Machine-learning estimates, not calculations

ML-predicted r²SCAN+rVV10 gives F-43m TiNiSn(100) on F-43m BeTe(110) a work of separation of 1.01 J/m².
ML-predicted r²SCAN+rVV10 predicts that NbPd3(101) [I4/mmm]/RbSmSe2(10-14) [R-3m] (remark: this method failed a lab check: work of separation) has a work of separation of 1.79 J/m².